Surrogate-model predictions

* monoclinic hafnium(IV) oxide, In_Hf–Nb_Hf pair: ML-predicted HSE06 binding energy (positive if they attract) (In_Hf(-1) + Nb_Hf(0) → In_Hf–Nb_Hf(-1)) 0.07 eV